Estimates from a network trained on simulations for real and hypothetical materials (not calculations)

## YB12 in contact with Ga2AsSb(110)
ML-r2SCAN results
γ_int: 1.52 J/m²

## Pd2B in contact with CdTe(001)
ML-r2SCAN results
γ_int: 0.59 J/m²

## Co on In2AsP(001)
ML-r2SCAN results
γ_int: 1.39 J/m²

## NiSb2 in contact with GaN(10-10)
ML-r2SCAN results
γ_int: 1.67 J/m²

## AuGa on CdS(0001)
ML-r2SCAN results
γ_int: 0.41 J/m²

## TiCu2Al on GaN(10-10)
ML-r2SCAN results
γ_int: 0.76 J/m²

## Y5Ge3 in contact with 4H-SiC(0001)
ML-r2SCAN results
γ_int: 1.56 J/m²

## RhSn on SiGe(001)
ML-r2SCAN results
γ_int: 0.47 J/m²

## Ti2Ga in contact with InGaP2(001)
ML-r2SCAN results
γ_int: -0.18 J/m²

## LaZn5 in contact with InP(100)
ML-r2SCAN results
γ_int: -0.12 J/m²

## YB12 in contact with AlN(10-10)
ML-r2SCAN results
γ_int: 2.60 J/m²

## LuB2 in contact with Si(111)
ML-r2SCAN results
γ_int: 1.13 J/m²